Surrogate-model predictions

P43212 Y2Ge2O7(001)/P42/mmc PtS(101) stack
functional: surrogate r2SCAN+rVV10
interface separation energy: 1.2 J m-2

Pnma Pt3Ge2(101) on R-3m BaTiF6(10-10)
functional: surrogate r2SCAN+rVV10
remark: this method failed a lab check: work of separation
interface separation energy: 0.3 J m-2

P4/mmm NbIr(110)/P-3m1 Co2AlSi2(0001) stack
functional: surrogate r2SCAN+rVV10
interface separation energy: 4.3 J m-2

Fm-3m Pt(110) on Pnma CaSnO3(010)
functional: surrogate r2SCAN+rVV10
remark: this method failed a lab check: work of separation
interface separation energy: 1.9 J m-2

Pbcn W2C(111)/Fm-3m K2SnCl6(100) stack
functional: surrogate r2SCAN+rVV10
remark: this method failed a lab check: work of separation
interface separation energy: 1 J m-2

R-3m Bi4Se3(0001)/I41/amd Sn(110) stack
functional: surrogate r2SCAN+rVV10
interface separation energy: 0.5 J m-2

P-3m1 BaMg2As2(0001)/P63mc ZnS(0001)A [4H polytype] stack
functional: surrogate r2SCAN+rVV10
interface separation energy: 0.5 J m-2

R-3m Bi2Te3(0001)/Fm-3m ScN(100) stack
functional: surrogate r2SCAN+rVV10
interface separation energy: 0.5 J m-2

Pnma Ni2Ge(101)/Fm-3m Co2MnSi(110) stack
functional: surrogate r2SCAN+rVV10
interface separation energy: 3.6 J m-2

P63/mmc Cd(0001)/R-3 SbI3(0001) stack
functional: surrogate r2SCAN+rVV10
remark: this method failed a lab check: work of separation
interface separation energy: 0.3 J m-2

Fm-3m Ag(111)/I4/mcm Fe2B(101) stack
functional: surrogate r2SCAN+rVV10
interface separation energy: 2.4 J m-2

P63/mmc Mg(0001) on P-43m Cu3TaSe4(110)
functional: surrogate r2SCAN+rVV10
remark: this method failed a lab check: work of separation
interface separation energy: 0.8 J m-2